Properties predicted by machine learning for real and hypothetical materials (not simulated directly)

MgGa6Mn [P4/mmm] was studied in ML-r2SCAN meta-GGA, where its estimated VBM–CBM gap equals 0.0 eV.
Mo3MnO6 [P-62m] was studied in ML-r2SCAN meta-GGA, where its incompressibility equals 177 GPa.